However they are worded, all statements below give machine-learned estimates of the named method's results, not calculations or measurements. Some random noise has been added.

In the case of silicon containing an extra Cu atom between lattice sites attached to the vacancy-centred In4V cluster, the interstitial binding energy (relative to the existing neutral cluster and a distant neutral interstitial, positive if bound) from estimated HSE06 is 1.21 eV.
Estimated HSE06 defect binding energy (pair and separate parts all uncharged, positive means bound) for a vacant S site next to Ta at a site normally held by Mo in MoS2 (P63/mmc): 0.91 eV.
Within the estimated HSE06 approximation, the stepwise interstitial binding energy for Ni at an interstitial site added to the vacancy-centred Mg2V cluster in Ge (remark: all defects neutral) takes the value 1.67 eV.
For the trapping energy (energy released when the neutral cluster binds one more neutral interstitial) of the complex formed when an extra B atom between lattice sites joins a vacancy whose nearest neighbours include three Ge in Si, estimated HSE06 yields 7.0 eV.
The short answer is that the estimated HSE06 binding energy (energy released when two neutral defects form a neutral pair) for an interstitial Li atom as a nearest neighbour of substitutional Ag in Ge is 1.26 eV.
Next is the CuSe2 (relaxed from COD 4105298)/Si(001) heterointerface hosting O at an interstitial site (remark: an idealized interface), where estimated r2SCAN puts the minimum segregation energy (interface minus semiconductor interior, at the most favourable site) at -0.5 eV.
The estimated HSE06 prediction for the neutral-pair binding energy of Si occupying one Te site next to one C atom in an interstitial position in zinc-blende ZnTe is 2.7 eV.
Density functional theory with estimated HSE06 puts the pair binding energy (neutral charge states, negative if unbound) for Si containing a single Ag atom replacing Si and substitutional Al as nearest neighbours at about 0.7 eV.
If you need the binding energy for Ge (Fd-3m) containing an extra H atom between lattice sites and Cd on the Ge sublattice as nearest neighbours (remark: all defects neutral), estimated HSE06 gives about 1.8 eV.
The estimated HSE06 functional places the association energy (energy released on pairing, with all species neutral) for orthorhombic Si2N2O containing an interstitial Sc atom and an extra Nb atom between lattice sites as nearest neighbours at 0.8 eV.
For the 1NN complex of a vacant Mo site with N substituting for S in monolayer MoS2, we find the estimated HSE06 pair binding energy (neutral charge states, negative if unbound) to be 1.30 eV.
